Estimates, from a fitted model

For each compound: ML-estimated bulk modulus [GPa]; ML-estimated Debye temperature Θ_D [K]; ML-estimated thermal conductivity λ [W/(m K)]; ML-estimated volume per atom [Å³]
copper silver manganese arsenide Cu0.76Ag0.19MnAs [Pnma]: 72, 258, 2.02, 16.0
CrBrO3: 14.4, 195, 2.19, 18.3
FeBiSe: 63, 248, 2.50, 21
KFeSi2O6 [C2/c]: 82, 531, 4.69, 12.5
CaH2C2O6: 50, 444, 1.96, 10.3
ZnNO3: 52, 348, 1.90, 11.2
Ge0.24Sn0.76Te: 34.1, 180, 1.15, 31
BaHgPt2Se4: 40.1, 158, 0.80, 26
AsSbTeS2 [R-3m]: 37.4, 201, 0.81, 25
Zr3Si0.7Ge0.3C2: 166, 574, 23.8, 14.9
FSc3 [I4/mcm]: 75, 397, 5.1, 19.0
terbium samarium oxide TbSmO3: 150, 398, 2.00, 14.5
Yb0.98La0.02As0.994P0.006O4: 127, 421, 4.95, 12.7
yttrium arsenide YAs2: 76, 312, 5.3, 22
TiV2S7: 38.7, 307, 2.12, 19.0
manganese ruthenium oxide MnRu2O6: 238, 555, 11.5, 10.2
rhenium phosphide Re3P7: 212, 557, 17.6, 14.6
Lu11.25PdCd1.75: 60, 189, 13.4, 27
Rb3Au3SF18: 15.0, 154, 0.68, 16.6
aluminum iron bromide Al2FeBr9: 10.7, 135, 1.04, 32
SbIr2F9: 32.1, 212, 1.82, 13.8
Na-Fe-Ga compound Na(FeGa3)4 [Im-3]: 92, 349, 8.9, 15.9
YMo2: 150, 290, 24.5, 19.8
DyMgGe4Sb7: 56, 239, 3.54, 26